Calculated results with some random noise added

approximate HSE gives C on O's site next to F on O's site in HfZrO4 (Pc) (an ordered alloy) (remark: the host may rearrange around C_O–F_O(+5); the host may rearrange around C_O(+4)) a binding energy (positive if they attract) (C_O(+4) + F_O(+1) → C_O–F_O(+5)) of -0.02 eV.
approximate HSE predicts that a vacancy of C next to interstitial H in 4H-SiC (P63mc) has a binding energy (positive if they attract) (Fermi level at the conduction band's bottom) of 0.93 eV.
approximate HSE predicts that C on O's site next to C on O's site in monoclinic HfO2 (P21/c) (remark: a level of C_O–C_O may be missing) has a binding energy (positive if they attract) (C_O(0) + C_O(+1) → C_O–C_O(+1)) of 5.82 eV.
approximate HSE predicts that a nearest-neighbor K(i)–Ge(Si) pair in quartz (SiO2) (P3_221, trigonal) has a binding energy (positive if they attract) (Fermi level at the valence band's top) of 0.3 eV.